# Learned estimates of DFT results for materials that may not exist

With ML-r2SCAN+rVV10, we obtain for K2CuTlCl6 (Fm-3m) a density of 3.58 g/cm3.

Calculations on Ag7Pd2Cu (P-1) with ML-DFT (r2SCAN) yield a density of 10.5 g/cm3.